Surrogate-model predictions for possibly hypothetical materials

According to ML-r2SCAN meta-GGA, ordered K₀.₁₂₅Li₀.₈₇₅O (space group P3̄m1, No. 164) (remark: without LO-TO splitting) has a highest Γ-point phonon frequency of 915 cm-1.

According to ML-HSE06 hybrid DFT, CaAs₂S₄ (space group I4̄2d, No. 122) has an εs of 16.

At the ML-r2SCAN+rVV10 with HSE06 band edges level, the tetragonal Sn(110)/cubic NaCl(110) interface (remark: this method failed a lab check) shows a ΦBn of 3.1 eV.

According to ML-r2SCAN+rVV10 with HSE06 band edges, tetragonal BiOBr(001) covered by cubic LiCl(100) has a valence-band edge of LiCl above that of BiOBr of 0.0 eV.

According to ML-r2SCAN meta-GGA, BaPdO₃ (space group P6₃mc, No. 186) has an εs of 15.

According to ML-r2SCAN with HSE06 band edges, magnesium incorporated on the yttrium sublattice in La₃YSc₂Cd₃Se₁₂ (space group Pmm2, No. 25) (remark: further charges may be stable) has a transition level ε(0/-1) measured from the VBM of 0.1 eV.

According to ML-r2SCAN with HSE06 band edges, titanium incorporated on the lanthanum sublattice in lanthanum oxyselenide (space group P3̄m1, No. 164) (remark: further charges may be stable) has a transition level ε(0/-1) measured from the VBM of 2.9 eV.

At the ML-r2SCAN+rVV10 level, the AuAl₂(111)/monolayer SnS junction shows an unrelaxed work of adhesion of 1.2 J m-2.

At the ML-r2SCAN+rVV10 level, I-4 BAsO4(100) on F-43m CdTe(110) (remark: this method failed a lab check) shows an interface separation energy of 0.3 J m-2.

At the ML-r2SCAN meta-GGA level, Sn₈As₈Ir₉Pd₃ (space group C2/m, No. 12) shows a ΔEf of -0.4 eV/atom.

At the ML-r2SCAN meta-GGA level, the (010) surface of Sc₂AlSn₃ (space group Cmmm, No. 65) shows an E_vac − EF of 3.9 eV.

At the ML-r2SCAN+rVV10 level, trigonal Te(101̄0) on a hexagonal CdSe(101̄0) substrate (remark: this method failed a lab check) shows an interface separation energy of 0.3 J m-2.

According to ML-r2SCAN meta-GGA, Rb₂BeSiO₄ (space group F4̄3m, No. 216) has a ΔEf of -2.5 eV/atom.

At the ML-HSE06 hybrid DFT level, the (100) surface of CuZn₂F₆ (space group P2₁/c, No. 14) (from the bulk band edges) shows an IP of 9.4 eV.

According to ML-r2SCAN, quasi-harmonic to first order, ZrScTaCo₂N₂ (space group P4mm, No. 99) has a mean linear thermal expansion coefficient at 300 K from r2SCAN of 7 10⁻⁶/K.

According to ML-r2SCAN+rVV10, the (011̄) surface of RaLi₂CSeO₆ (space group P1̄, No. 2) has an IP of 5.7 eV.